Properties predicted by machine learning for materials that may not exist (not first-principles results):

Ba2FeScO6 (space group Fm-3m) | ML-r2SCAN+U | electron band mass: 1.12 mₑ
Mn3CrSn2(AsO4)6 (space group P1) | ML-HSE06 | estimated bandgap energy: 1.78 eV
Ac2Ce2TaCrN7 (space group Ima2) | ML-HSE06 | estimated bandgap energy: 0.32 eV
Sm9Hf4N14 (03-1) surface (space group P-1) | ML-r2SCAN | E_vac − E_F: 2.18 eV
Y–Zr–Hf–O–N glass (25.5 at.% Y, 14.3 at.% Zr, 4.9 at.% Hf, 12.7 at.% O and 42.6 at.% N) | ML-r2SCAN+rVV10 (remark: a learned potential made the glass) | material density: 5.73 g/cm³
Zr19.9Sc9.4Ti5.6O65.1 glass | ML-r2SCAN+rVV10 (remark: a learned potential made the glass) | modulus of elasticity: 138 GPa
Cr (space group Im-3m), dilute Cu solute | ML-r2SCAN | E_sol relative to the pure solute element: 0.90 eV
Sc2Pt2Ga3Al (space group Cm) | ML-r2SCAN | E_form: -0.97 eV per atom
Y3Ga2Ag3S4O22 (space group Cm) | ML-r2SCAN (remark: without LO-TO splitting) | maximum zone-center phonon frequency (no LO-TO splitting): 1168 1/cm
SrSbSBrN (space group C2/m) | ML-r2SCAN (remark: without LO-TO splitting) | maximum zone-center phonon frequency (no LO-TO splitting): 1178 1/cm
Sc7TiV7O28(CO4) (space group Fmm2) | ML-HSE06 | estimated bandgap energy: 3.89 eV
KPu2Br6 (space group P-31m) | ML-r2SCAN+U | estimated bandgap energy: 0.00 eV
Zr3Ru2Pb2 (001) surface (space group I4/mmm) | ML-r2SCAN | surface energy per unit area: 0.15 J m-2
Ni3Si(100)/CuGaS2(101) | ML-r2SCAN+rVV10 (remark: this method failed a lab check) | ideal work of separation: 2.37 J m-2
Ba2InPuO6 (space group I4/m) | ML-r2SCAN+U | electron band mass: 17.1 mₑ
CsBSe3 (space group P2_1/c) | ML-r2SCAN | r2SCAN-BTE orientationally averaged lattice thermal conductivity at 300 K in the isotopically pure limit: 0.54 W/(m K)
AlAs(110) contacted by Hf2Ga | ML-r2SCAN | interface energy E_int: 0.58 J m-2
Nb2AlC on CdTe(001) | ML-r2SCAN | interface energy E_int: 0.47 J m-2
ZnNiCo4O8 (space group R3m) | ML-r2SCAN+U and HSE06 | high-frequency dielectric constant: 5.54
3C-SiC(110) contacted by TaV2 | ML-r2SCAN | interface energy E_int: 1.42 J m-2
ZnO(0001) contacted by Ca5Ag3 | ML-r2SCAN | interface energy E_int: -2.83 J m-2
glassy TiBaNbTa (atomic ratio Ti:Ba:Nb:Ta = 77:11:7:5) | ML-r2SCAN (remark: a learned potential made the glass) | ΔE_f: 0.22 eV per atom
GaN channel with an a-Tm0.9In0.1O1.5 dielectric | ML-r2SCAN with hybrid band edges (remark: a learned potential made the glass; this method failed a lab check; 4f levels left out) | CBO (insulator relative to the semiconductor): 0.71 eV
SnSiO4 (010) surface (space group Cmmm) | ML-r2SCAN | valence band maximum below the vacuum level: 7.61 eV